Ti9Cd6Co6B16 (P4/mmm) | ML-DFT (r2SCAN) | bulk modulus K 169 GPa
Ti6AlV6GaGe2 (P-6m2) | ML-DFT (r2SCAN) | bulk modulus K 127 GPa
Zr8Sc3SnOs12 (P2/m) | ML-DFT (r2SCAN) | bulk modulus K 215 GPa
Cs2NiTe2 (I4/mmm) | ML-r2SCAN+rVV10 | bulk modulus K 19 GPa